Estimates for ideal, clean interfaces

## cubic HoTl (111)/rhombohedral Th₃N₄ (0001) interface
estimated r²SCAN+rVV10 results
remark: this method failed a lab check: work of separation
work of separation: 1.59 J/m^2

## body-centered tetragonal In (110)/rock-salt HoN (100) interface
estimated r²SCAN+rVV10 results
remark: this method failed a lab check: work of separation
work of separation: 1.22 J/m^2

## hexagonal Zn (0001)/hexagonal Al₅C₃N (0001) interface
estimated r²SCAN+rVV10 results
remark: this method failed a lab check: work of separation
work of separation: 0.95 J/m^2

## hexagonal Ru (101̄0)/tetragonal CoPt (001) interface
estimated r²SCAN+rVV10 results
work of separation: 5.16 J/m^2

## cubic Cu₃Au (111)/cubic Ge (111) interface
estimated r²SCAN+rVV10 results
remark: this method failed a lab check: work of separation
work of separation: 2.23 J/m^2

## hcp Er (0001)/half-Heusler HoNiSb (110) interface
estimated r²SCAN+rVV10 results
remark: this method failed a lab check: work of separation
work of separation: 2.47 J/m^2

## trigonal SiTe₂ (0001)/monoclinic TaTe₂ (201̄) interface
estimated r²SCAN+rVV10 results
work of separation: 0.36 J/m^2

## orthorhombic BaZnF₄ (010)/tetragonal Ba₂ZrO₄ (001) interface
estimated r²SCAN+rVV10 results
work of separation: 0.71 J/m^2

## Pt(111) on NiGe(210) (MnP structure)
estimated r²SCAN+rVV10 results
remark: this method has passed no lab check, and failed one on pairs that react
work of separation: 3.38 J/m^2

## cubic YIr₂ (110)/cubic Cu₃Au (110) interface
estimated r²SCAN+rVV10 results
work of separation: 4.16 J/m^2

## cubic Yb (100)/hexagonal Cr₂AlC (0001) interface
estimated r²SCAN+rVV10 results
work of separation: 2.41 J/m^2

## orthorhombic NiSi (111)/WC-type ZrTe (101̄1) interface
estimated r²SCAN+rVV10 results
work of separation: 2.92 J/m^2

## tetragonal TiH₂ (112)/fcc Pb (111) interface
estimated r²SCAN+rVV10 results
work of separation: 1.34 J/m^2

## hexagonal La (0001)/cubic ScPt (110) interface
estimated r²SCAN+rVV10 results
work of separation: 2.11 J/m^2

## R-3m Bi(01-12) on R-3m BaNiF6(11-20)
estimated r²SCAN+rVV10 results
remark: this method failed a lab check: work of separation
work of separation: 0.89 J/m^2

## 1T-PtTe₂ (0001)/tetragonal Hf₂Ge (112) interface
estimated r²SCAN+rVV10 results
work of separation: 2.02 J/m^2